Estimated by a model fitted to DFT

Crystal, Space group, System, Theory, Result
wurtzite AlN, -, nearest-neighbour pair of P on the N sublattice and the Mn-on-Al substitution, ML-HSE06, binding energy of the -1 complex 0.28 eV
HfZrO4, Pc, "Mn-on-Hf substitution as a nearest neighbour of one P atom in place of a host Zr atom, an ordered alloy", ML-HSE06, fixed-charge binding energy (q = -4) 0.12 eV
diamond, -, O_i defect paired with Pd at a site normally held by C at nearest-neighbour distance, ML-predicted HSE06, binding energy for all-neutral constituents 2.52 eV
monoclinic HfO2, -, Se on the O site paired with a F interstitial, surrogate HSE06, binding energy (positive if they attract) (Fermi level at the host's own trapped hole's level) 0.63 eV
beta-Ga2O3, -, complex of tungsten on the gallium site and a Zn_Ga substitution, ML-HSE06, binding energy (positive if they attract) (W_Ga(+1) + Zn_Ga(-1) → W_Ga–Zn_Ga(0)) 0.49 eV
rock-salt MgO, -, Na on Mg's site next to Te on O's site, ML-HSE06, complex binding energy for total charge -1 0.19 eV
m-ZrO2, -, substitutional La on the Zr site paired with a single Ba atom replacing Zr at nearest-neighbour distance, ML-predicted HSE06, "energy lowering upon pairing, Ba_Zr(-2) + La_Zr(-1) → Ba_Zr–La_Zr(-3) -0.09 eV"
bixbyite In2O3, Ia-3, nearest-neighbour pair of a single S atom replacing O and Li at an interstitial site, surrogate HSE06, binding energy (positive if they attract) (S_O(+6) + Li_i(+1) → S_O–Li_i(+7)) -1.64 eV
zinc-blende InP, -, Sn on the In sublattice directly beside Zr substituting for In, ML-estimated HSE06, neutral complex dissociation energy -0.28 eV
germanium, -, Zn in place of one Ge atom next to Zn substituting for Ge, surrogate HSE06, binding energy (attraction positive) for Zn_Ge(-2) + Zn_Ge(-2) + h⁺ → Zn_Ge–Zn_Ge(-3) -0.75 eV
4H-SiC, -, Cu on Si's site next to Sn on C's site, ML-HSE06, binding energy of the neutral pair 2.51 eV
beta-Si3N4, -, Al_Si-Li_i pair, estimated HSE06, binding energy when E_F lies at mid-gap 0.77 eV
θ-Al2O3, -, Y occupying one Al site with substitutional Hf on the Al site as its nearest neighbour, ML-estimated HSE06, pair binding energy for a Fermi level at mid-gap 0.1 eV
zinc-blende GaAs, -, Ta on Ga's site next to a vacancy of As, ML-predicted HSE06, binding energy (positive if they attract) (between neutral defects) 1.53 eV
rutile GeO2, -, Nb_Ge-V_O pair, ML-estimated HSE06, fixed-charge binding energy for Nb_Ge(+1) + v_O(0) + e⁻ → Nb_Ge–v_O(0) 0.36 eV
bulk 2H-WSe2, -, one Lu atom in place of a host W atom immediately neighbouring a single La atom replacing W, ML-HSE06, pair binding energy at total charge +1 1.17 eV